Machine-learning estimates, not calculations

With estimated HSE06, we obtain for Si on O's site next to Zr on Ga's site in InGaZnO4 (P2/m) (an ordered alloy) (remark: shallow levels aren't counted) a transition level above valence band (+3/+2) of 1.52 eV.
With estimated HSE06, we obtain for the As_O-Ba_Zr complex in monoclinic ZrO2 a binding energy (positive if they attract) (Fermi level at the conduction band's bottom) of -0.13 eV.
Calculations on Ba_i migration in AlN (q = +2) with ML-estimated r²SCAN yield a migration barrier of 1.21 eV.
Calculations on the Ba_Hf-Be_i complex in monoclinic HfO2 (#14) with ML-predicted HSE06 yield a binding energy (positive if they attract) (Ba_Hf(-2) + Be_i(+2) → Ba_Hf–Be_i(0)) of 1.41 eV.
Calculations on interstitial Cu next to interstitial Na in alpha-quartz SiO2 (P3221) with ML-HSE06 yield a binding energy (positive if they attract) (Fermi level at the conduction band's bottom) of -0.01 eV.
Calculations on Ag on Ga's site next to Zn on Ga's site in wurtzite GaN (P63mc) with ML-estimated HSE06 (remark: shallow levels aren't counted) yield a transition level above valence band (-1/-2) of 1.35 eV.
With estimated HSE06, we obtain for the In_W-Zr_W complex in tungstenite (WS2) (#194) a binding energy (positive if they attract) (In_W(-1) + Zr_W(-2) → In_W–Zr_W(-3)) of -0.88 eV.
Calculations on Ti_i migration in zircon-type ZrSiO4 (q = +1) with surrogate r²SCAN yield a migration barrier of 0.67 eV.